Estimated by a model fitted to DFT

orthorhombic YSi(001) grown on bcc Na(100) | ML-r²SCAN+rVV10 | work of separation 0.75 J/m²
Pt3Sn(111)/HfSi2(111) | ML-r²SCAN+rVV10 (remark: this method has passed no lab check, and failed one on pairs that react) | work of separation 3.23 J/m²